Machine-learning estimates, not calculations

- Ir(001) on VB(101) (CrB structure): ML-predicted r²SCAN+rVV10 (remark: this method has passed no lab check, and failed one on pairs that react) work of separation 5.41 J/m²
- cubic YB₁₂(110)/hexagonal V₂AlC(0001) junction: ML-predicted r²SCAN+rVV10 work of separation 5.24 J/m²
- P-4m2 AlInP2(112) [zincblende (110)] on Cmcm Sr2Ta2O7(010): ML-predicted r²SCAN+rVV10 work of separation 1.06 J/m²
- post-perovskite CaPtO₃(110)/orthorhombic LaYO₃(100) junction: ML-predicted r²SCAN+rVV10 work of separation 2.07 J/m²
- FeB-type ZrGe(001)/tetragonal NbPd₃(101) junction: ML-predicted r²SCAN+rVV10 work of separation 3.55 J/m²
- trigonal Ag₂F(101̄0)/tetragonal YB₄(100) junction: ML-predicted r²SCAN+rVV10 work of separation 2.41 J/m²
- hexagonal Ti₂GaC(0001)/hexagonal LiO(101̄2) junction: ML-predicted r²SCAN+rVV10 (remark: this method failed a lab check: work of separation) work of separation 9.1 J/m²
- hexagonal Hf₂S(0001)/WC-type ZrTe(112̄0) junction: ML-predicted r²SCAN+rVV10 work of separation 2.47 J/m²
- Al(111) on Ta2O5(100) (B-type pentoxide structure): ML-predicted r²SCAN+rVV10 (remark: this method failed a lab check: a work of adhesion's change between two substrates) work of separation 0.97 J/m²
- fcc Al(100)/hexagonal Tb(101̄0) junction: ML-predicted r²SCAN+rVV10 work of separation 2.72 J/m²
- D03 Fe₃Si(111)/rhombohedral RbSmS₂(0001) junction: ML-predicted r²SCAN+rVV10 (remark: this method failed a lab check: work of separation) work of separation 0.34 J/m²
- hexagonal Pt₂Ge(101̄0)/tetragonal Ir₃Si(110) junction: ML-predicted r²SCAN+rVV10 work of separation 4.09 J/m²
- hexagonal NiSb(101̄0)/orthorhombic NbB(010) junction: ML-predicted r²SCAN+rVV10 work of separation 2.92 J/m²
- cubic LaNi₂(100)/rhombohedral Fe₂O₃(011̄2) junction: ML-predicted r²SCAN+rVV10 (remark: this method failed a lab check: work of separation) work of separation 2.8 J/m²
- tetragonal Sr₂Nb₅O₉(001)/hexagonal LaGa₂(101̄2) junction: ML-predicted r²SCAN+rVV10 work of separation 2.08 J/m²
- hexagonal TaB₂(101̄1)/Mn5Si3-type Y₅Si₃(101̄0) junction: ML-predicted r²SCAN+rVV10 work of separation 3.26 J/m²
- L21 Co₂FeAl(110)/monoclinic Sr₂Ru₃O₁₀(101̄) junction: ML-predicted r²SCAN+rVV10 work of separation 3.21 J/m²
- I4/mcm Hf2Si(101) on I4/mcm CoSn2(101): ML-predicted r²SCAN+rVV10 work of separation 2.89 J/m²
- L12 HfIr₃(100)/AlB2-type ThNi₂(101̄1) junction: ML-predicted r²SCAN+rVV10 work of separation 4.77 J/m²
- D03 LaMg₃(110)/cubic NiMnSb(111) junction: ML-predicted r²SCAN+rVV10 work of separation 2.25 J/m²
- Fm-3m CoSi2(111) on Pm-3m YbHg(110): ML-predicted r²SCAN+rVV10 work of separation 2.36 J/m²
- hexagonal NbAu₂(101̄0)/cubic GaSb(110) junction: ML-predicted r²SCAN+rVV10 (remark: this method failed a lab check: work of separation) work of separation 2.31 J/m²
- Pb(001) on an andalusite-structured Al₂SiO₅(001) substrate: ML-predicted r²SCAN+rVV10 (remark: this method failed a lab check: a work of adhesion's change between two substrates) work of separation 0.43 J/m²
- L12 ThRh₃(110)/orthorhombic Sr₂Nb₂O₇(010) junction: ML-predicted r²SCAN+rVV10 (remark: this method failed a lab check: work of separation) work of separation 1.52 J/m²
- cubic Ar(110)/cubic GaSb(110) junction: ML-predicted r²SCAN+rVV10 work of separation 0.13 J/m²
- tetragonal MoSi₂(101)/hexagonal HfB₂(101̄1) junction: ML-predicted r²SCAN+rVV10 work of separation 4.66 J/m²
- trigonal SrSb₂O₆(112̄0)/orthorhombic NdGaO₃(110) junction: ML-predicted r²SCAN+rVV10 work of separation 2.04 J/m²
- B2 HoMg(100)/hexagonal MoC(101̄1) junction: ML-predicted r²SCAN+rVV10 work of separation 3.47 J/m²
- tetragonal TeO₂(110)/hexagonal ZnS(0001)A [4H polytype] junction: ML-predicted r²SCAN+rVV10 work of separation 1.02 J/m²
- cubic LiBr(110)/cubic NaCl(100) junction: ML-predicted r²SCAN+rVV10 work of separation 0.22 J/m²
- rhombohedral LaCuO₃(101̄4)/monoclinic La₂Si₂O₇(011) junction: ML-predicted r²SCAN+rVV10 (remark: this method failed a lab check: work of separation) work of separation 0.93 J/m²
- cubic HfO₂(111)/trigonal Mg₃Nb₆O₁₁(0001) junction: ML-predicted r²SCAN+rVV10 work of separation 1.52 J/m²